Machine-learning estimates for known or invented materials (not first-principles results).

[ML-r²SCAN] amorphous ZrO₂–Zr interface (remark: a learned potential made the glass; this method failed a lab check): metal gate effective work function = 3.69 eV